Sr<sub>2</sub>BF<sub>2</sub> (I4/mmm, no. 139) | ML-DFT (r2SCAN) | reflectance (550 nm) 32.9 %